{"formula": "YRh5/AlGaN2 (000-1)", "xc": "ML-r2SCAN", "interface energy [J/m²]": 0.57}
{"formula": "NaSc3TaSi6TeO24", "sg": "P1", "xc": "ML-r2SCAN", "remark": "without LO-TO splitting", "top optical phonon [cm-1]": 1155}
{"formula": "PtRu2(100) surface", "sg": "Fm-3m", "xc": "ML-r2SCAN", "work function [eV]": 5.07}
{"formula": "1L-ZrSe3 supported on Hf (0001)", "xc": "ML-r²SCAN+rVV10", "unrelaxed work of separation [J/m²]": 4.52}